1. cubic Ti-Nb-Al compound TiNbAl<sub>4</sub> (space group F-43m, #216): ML-DFT-r2SCAN plasma frequency ω<sub>p</sub> 3.22 eV
2. trigonal Zr-Ru-Ga compound ZrRu<sub>3</sub>Ga<sub>2</sub> (space group P-3m1, #164): ML-DFT-r2SCAN plasma frequency ω<sub>p</sub> 4.18 eV